Estimated by a model fitted to DFT

| Crystal | Symmetry | Case | Method | Result |
|---|---|---|---|---|
| m-HfO2 | - | S_O-C_i complex | surrogate HSE06 | binding energy (Fermi level at the conduction band's bottom) 0.56 eV |
| Si2N2O | Cmc21 | interstitial Ru atom in charge state +1, orthorhombic | estimated r2SCAN | migration barrier 0.69 eV |